Estimates for ideal, clean interfaces

At the ML-predicted r²SCAN+rVV10 level, AuI(001) on a TmOI(001) substrate shows a work per unit area to separate the interface into two free surfaces of 0.2 J m-2.
At the ML-predicted r²SCAN+rVV10 level, Li$_3$Sb(111) on a RbTmS$_2$(10-14) substrate shows a work per unit area to separate the interface into two free surfaces of 0.8 J m-2.
At the ML-predicted r²SCAN+rVV10 level, NdPt$_2$(110) on a Zr$_3$Te(110) substrate shows a work per unit area to separate the interface into two free surfaces of 4.2 J m-2.
At the ML-predicted r²SCAN+rVV10 level, β-Co(100) on a BaSb$_2$O$_6$(10-12) substrate (remark: this method failed a lab check: work of separation) shows a work per unit area to separate the interface into two free surfaces of 1.7 J m-2.
According to ML-predicted r²SCAN+rVV10, RbSmSe$_2$(0001) on an As$_2$S$_3$(010) substrate has a work per unit area to separate the interface into two free surfaces of 0.3 J m-2.
At the ML-predicted r²SCAN+rVV10 level, TiAl(101) on HfSiO4(100) (zircon structure) (remark: this method failed a lab check: a work of adhesion's change between two substrates) shows a reversible work per unit area to separate the interface into two free surfaces of 1.2 J m-2.
At the ML-predicted r²SCAN+rVV10 level, SiO$_2$(111) (α-cristobalite type) with a Bi(0001) overlayer (remark: this method failed a lab check: a work of adhesion's change between two substrates) shows a reversible work per unit area to separate the interface into two free surfaces of 0.3 J m-2.
According to ML-predicted r²SCAN+rVV10, P42/mnm IrO2(101) on P42/mnm MgF2(100) (remark: this method failed a lab check: work of separation) has a work per unit area to separate the interface into two free surfaces of 1.2 J m-2.